V2O3(SO4)2 in C2/c, #15, vanadium self-interstitial | ML-r²SCAN with HSE06 band edges (remark: further charges may be stable) | charge-state transition level (0/-) referenced to the VBM: 3.18 eV